Estimates for ideal, clean interfaces

{"compound": "ZnSe (111)B on top of GaAs (111)B", "method": "surrogate r2SCAN+rVV10", "work of separation [J/m²]": 1.06}
{"compound": "Hf3Al3C5 (0001) on top of Cu2CdGeTe4 (110)", "method": "surrogate r2SCAN+rVV10", "remark": "this method failed a lab check: work of separation", "work of separation [J/m²]": 1.61}
{"compound": "Pm-3m TaIr3(100) on Pm-3m MgPd(100)", "method": "surrogate r2SCAN+rVV10", "work of separation [J/m²]": 4.36}
{"compound": "SrMg (111) on top of V2C (010)", "method": "surrogate r2SCAN+rVV10", "work of separation [J/m²]": 2.63}
{"compound": "P6/mmm ZrB2(10-11) on R-3m RbDyS2(10-14)", "method": "surrogate r2SCAN+rVV10", "remark": "this method failed a lab check: work of separation", "work of separation [J/m²]": 1.36}
{"compound": "ThN (111) on top of CdTe (111)B", "method": "surrogate r2SCAN+rVV10", "remark": "this method failed a lab check: work of separation", "work of separation [J/m²]": 1.76}
{"compound": "V2AlC (0001) on top of YCo5 (0001)", "method": "surrogate r2SCAN+rVV10", "work of separation [J/m²]": 5.47}
{"compound": "NbTe4 (110) on top of Pt3Si (10-1)", "method": "surrogate r2SCAN+rVV10", "work of separation [J/m²]": 1.23}
{"compound": "Cu3Sn (001) on top of ZrIr3 (100)", "method": "surrogate r2SCAN+rVV10", "work of separation [J/m²]": 3.89}
{"compound": "Pd7Se4 (010) on top of ZrSi2 (010)", "method": "surrogate r2SCAN+rVV10", "work of separation [J/m²]": 3.39}
{"compound": "ZrRu (110) on top of RhSi (110)", "method": "surrogate r2SCAN+rVV10", "work of separation [J/m²]": 4.24}
{"compound": "Cr5B3 (101) on top of Rh (110)", "method": "surrogate r2SCAN+rVV10", "work of separation [J/m²]": 5.66}
{"compound": "W (110)–rock salt-type ZrN (110) interface", "method": "surrogate r2SCAN+rVV10", "remark": "this method has passed no lab check, and failed one on pairs that react", "work of separation [J/m²]": 4.1}
{"compound": "HoS (100) on top of Nb5N6 (0001)", "method": "surrogate r2SCAN+rVV10", "work of separation [J/m²]": 1.64}
{"compound": "Sn (110) on top of Nb2Se (100)", "method": "surrogate r2SCAN+rVV10", "work of separation [J/m²]": 1.46}
{"compound": "YbPd (111) on top of IrSi (010)", "method": "surrogate r2SCAN+rVV10", "work of separation [J/m²]": 3.26}
{"compound": "HfSi2 (021) on top of RuAl (100)", "method": "surrogate r2SCAN+rVV10", "work of separation [J/m²]": 5.86}
{"compound": "Mo (110) on top of Ba2Nb5O9 (001)", "method": "surrogate r2SCAN+rVV10", "work of separation [J/m²]": 1.89}
{"compound": "Ag2SiO3 (010) on top of KPrTe2 (10-14)", "method": "surrogate r2SCAN+rVV10", "work of separation [J/m²]": 1.38}
{"compound": "P42/nmc HfO2(101) on I-42m Ag2BaGeS4(110)", "method": "surrogate r2SCAN+rVV10", "work of separation [J/m²]": 0.63}
{"compound": "Ta2C (0001) on top of PdTe (0001)", "method": "surrogate r2SCAN+rVV10", "work of separation [J/m²]": 3.44}
{"compound": "HfSiO4 (110) on top of In2Ge2O7 (110)", "method": "surrogate r2SCAN+rVV10", "work of separation [J/m²]": 1.77}
{"compound": "MoP2 (010) on top of TbTe (100)", "method": "surrogate r2SCAN+rVV10", "work of separation [J/m²]": 1.37}
{"compound": "Pd3S (001) on top of β-Co (111)", "method": "surrogate r2SCAN+rVV10", "work of separation [J/m²]": 2.88}
{"compound": "Ir4Si5 (10-1) on top of MgI2 (0001)", "method": "surrogate r2SCAN+rVV10", "remark": "this method failed a lab check: work of separation", "work of separation [J/m²]": 0.27}
{"compound": "Ir (111) on top of InP (111)B", "method": "surrogate r2SCAN+rVV10", "remark": "this method failed a lab check: work of separation", "work of separation [J/m²]": 3.4}
{"compound": "YB2 (10-11) on top of YAg (100)", "method": "surrogate r2SCAN+rVV10", "work of separation [J/m²]": 2.35}
{"compound": "ZrN (100) on top of FeSi (100)", "method": "surrogate r2SCAN+rVV10", "remark": "this method failed a lab check: work of separation", "work of separation [J/m²]": 3.82}
{"compound": "K2PtS2 (001) on top of KCl (100)", "method": "surrogate r2SCAN+rVV10", "work of separation [J/m²]": 0.28}
{"compound": "I4/m Hf5Te4(110) on P4/nmm CuMnAs(100)", "method": "surrogate r2SCAN+rVV10", "work of separation [J/m²]": 1.34}
{"compound": "Au (001)–ζ-Fe2N-type Mo2C (110) interface", "method": "surrogate r2SCAN+rVV10", "remark": "this method has passed no lab check, and failed one on pairs that react", "work of separation [J/m²]": 3.32}
{"compound": "NaTmS2 (10-14) on top of Bi2TeO6 (010)", "method": "surrogate r2SCAN+rVV10", "work of separation [J/m²]": 1.23}